1. orthorhombic IrO2 in Pnma, Ir and O on each other's sites, charge: 0: ML-r²SCAN close anti-site pair energy 6.25 eV
2. hexagonal Zr8InCu8Sn7 in P6_3/mmc, Cu and Sn on each other's sites, charge: 0: ML-r²SCAN close anti-site pair energy 1.59 eV
3. tetragonal V3Ni2Au3 in I4/mcm, Au and V on each other's sites, charge: 0: ML-r²SCAN close anti-site pair energy 0.72 eV
4. cubic Mg4Te3Se in P-43m, Te and Mg on each other's sites, charge: 0: ML-r2SCAN+rVV10 close anti-site pair energy 5.37 eV
5. LaPdGe in I41md, La and Pd on each other's sites, charge: 0: ML-r²SCAN close anti-site pair energy 3.11 eV
6. orthorhombic Os3Se in Pmmn, Os and Se on each other's sites, charge: 0: ML-r²SCAN close anti-site pair energy 2.09 eV
7. orthorhombic Fe3Ni6Ga in Cmmm, Fe and Ni on each other's sites, charge: 0: ML-r²SCAN close anti-site pair energy 0.09 eV
8. cubic MnSi in P2_13, Si and Mn on each other's sites, charge: 0: ML-r²SCAN close anti-site pair energy 2.74 eV
9. monoclinic Ag2CdSnTe4 in Pc, Te and Ag on each other's sites, charge: 0: ML-r²SCAN close anti-site pair energy 2.05 eV
10. tetragonal BaMg2Ge2 in I4/mmm, Ge and Mg on each other's sites, charge: 0: ML-r²SCAN close anti-site pair energy 2.01 eV
11. WSi3Se8 in P-6m2, Si and W on each other's sites, charge: 0: ML-r2SCAN+rVV10 close anti-site pair energy 1.89 eV
12. La2IrTe in P-6, Te and Ir on each other's sites, charge: 0: ML-r²SCAN close anti-site pair energy 2.02 eV
13. hexagonal IrMo3 in P6_3/mmc, Mo and Ir on each other's sites, charge: 0: ML-r²SCAN close anti-site pair energy 0.86 eV
14. Sc2Ag2SnGe2Te8 in I-42m, Ge and Ag on each other's sites, charge: 0: ML-r2SCAN+rVV10 close anti-site pair energy 0.32 eV
15. monoclinic Cu2Rh3HfS8 in Pm, Rh and Hf on each other's sites, charge: 0: ML-r²SCAN close anti-site pair energy 0.33 eV
16. orthorhombic CaCu3Al2 in Cmcm, Cu and Ca on each other's sites, charge: 0: ML-r²SCAN close anti-site pair energy 2.39 eV
17. tetragonal HfZr5In4 in P4/mmm, In and Zr on each other's sites, charge: 0: ML-r²SCAN close anti-site pair energy 0.97 eV
18. tetragonal Ba4Hf3TiO12 in I4mm, Ti and Hf on each other's sites, charge: 0: ML-r²SCAN close anti-site pair energy -0.02 eV
19. orthorhombic Mn2FeO3 in Cmcm, Fe and Mn on each other's sites, charge: 0: ML-r2SCAN+rVV10 close anti-site pair energy 0.33 eV
20. orthorhombic RbBeScS3 in Cmcm, Be and Rb on each other's sites, charge: 0: ML-r²SCAN close anti-site pair energy 3.96 eV
21. SrCa3Ag in P21/m, Sr and Ag on each other's sites, charge: 0: ML-r²SCAN close anti-site pair energy 1.11 eV
22. tetragonal Ga2Zn in I4/mmm, Zn and Ga on each other's sites, charge: 0: ML-r²SCAN close anti-site pair energy 0.16 eV
23. hexagonal IrZn2Sb in P6_3cm, Ir and Sb on each other's sites, charge: 0: ML-r²SCAN close anti-site pair energy 1.99 eV
24. monoclinic ZrMoO5 in Cm, Mo and Zr on each other's sites, charge: 0: ML-r2SCAN+U close anti-site pair energy 2.28 eV
25. orthorhombic Sr3AlSb2P in Cmce, Sr and Sb on each other's sites, charge: 0: ML-r2SCAN+rVV10 close anti-site pair energy 4.76 eV
26. Ru2Zr7 in Pbam, Zr and Ru on each other's sites, charge: 0: ML-r²SCAN close anti-site pair energy 1.71 eV
27. orthorhombic Zr6ZnGa5 in Immm, Ga and Zr on each other's sites, charge: 0: ML-r²SCAN close anti-site pair energy 1.32 eV
28. InAs in F-43m, As and In on each other's sites, charge: 0: ML-r2SCAN+rVV10 close anti-site pair energy 2.90 eV
29. orthorhombic NiIr2Pt in Pmm2, Pt and Ni on each other's sites, charge: 0: ML-r²SCAN close anti-site pair energy -0.12 eV
30. rhombohedral KInO2 in R-3m, K and In on each other's sites, charge: 0: ML-r²SCAN close anti-site pair energy 3.15 eV
31. orthorhombic Ti6Ge5 in Ibam, Ge and Ti on each other's sites, charge: 0: ML-r²SCAN close anti-site pair energy 3.61 eV
32. dolomite-type CaCo(CO3)2, Ca and C on each other's sites, charge: 0: ML-r2SCAN+U close anti-site pair energy 5.20 eV